Rb7Be4Sb2P3 [Immm, No. 71] was studied in ML-r2SCAN+rVV10, where its energy of formation equals -0.52 eV/atom.

Within ML-r2SCAN+U, the lanthanum indium copper oxide La15InCu16O48 [R3, No. 146] is found to have an energy of formation of -2.17 eV/atom.

Sr4Ca2NdAgHf8O24 [P1, No. 1] was studied in ML-r²SCAN, where its energy of formation equals -3.55 eV/atom.

C10H10Br2Cl6N2Cd [P2_1/c, No. 14] was studied in ML-r2SCAN+rVV10, where its energy of formation equals -0.29 eV/atom.